# ML estimates for known or invented materials (not first-principles results)

crystal & space group & system & theory & remark & result \\
\hline
indium aluminum nitride (In3AlN4) & Cm, no. 8 & Si_{Al} & ML-HSE06 & further charges may be stable & transition level above valence band (+1/0) 1.4 eV \\
Fe4H2K2Mn7O22 & P-1, no. 2 & - & ML-r2SCAN+U & - & bulk modulus 139 GPa \\